Formula	Symmetry	System	Functional	Result
tetragonal La2Pd5Si2	#123	(101)-oriented surface	an ML model of the study of adsorption in HSE06 (starting from r²SCAN's structures)	E_ad of O using HSE06 -1.36 eV
TiNiP	P-62m	(10-12) surface	ML-RPBE	DFT-RPBE adsorption energy E_ads of H -0.79 eV
orthorhombic Y2Mg7FeAu8Se9	#44	(010)-oriented surface	ML-RPBE	DFT-RPBE adsorption energy E_ads of S -0.24 eV
hexagonal SmAgGe	#189	(11-21)-oriented surface	ML-r²SCAN	ΔE_NH3* (r2SCAN) -1.18 eV
hexagonal TbCuGe	#187	(0001)-oriented surface	ML-RPBE	DFT-RPBE adsorption energy E_ads of S -3.11 eV
trigonal Zr2Ti2Cu2C3	#164	(01-11)-oriented surface	ML-RPBE	DFT-RPBE adsorption energy E_ads of H -0.79 eV
orthorhombic Ti3NbGe2	#26	(110)-oriented surface	an ML model of the study of adsorption in HSE06+D4 (starting from r²SCAN+rVV10's structures)	energy of adsorption of oxygen from D4-corrected HSE06 -3.13 eV
monoclinic Zn6Te2Se2SO	#14	(100)-oriented surface	ML-RPBE	DFT-RPBE adsorption energy E_ads of H 1.02 eV
monoclinic Ti5O2	#12	(001)-oriented surface	an ML model of the study of adsorption in HSE06 (starting from r²SCAN's structures)	E_ad of H using HSE06 -1.41 eV
W2C	Pbcn	(121) surface	ML-r²SCAN	ΔE_CO* (r2SCAN) -2.32 eV
Cs2Te2	P63/mmc	(11-24) surface	ML-r²SCAN	ΔE_OH* (r2SCAN) 0.32 eV
BeInV	F-43m	(111) surface	an ML model of the study of adsorption in HSE06 (starting from r²SCAN+rVV10's structures)	E_ad of S using HSE06 -2.27 eV